# Machine-learning estimates (not calculations)

[ML-r2SCAN+rVV10] Ca10SiSnCl14O6 (P-1), temp. 300 K: isotopically pure lattice thermal conductivity = 0.77 W/(m K)
[ML-r²SCAN] CaZnPO4F (C2/c), temp. 300 K: isotopically pure lattice thermal conductivity = 1.72 W/(m K)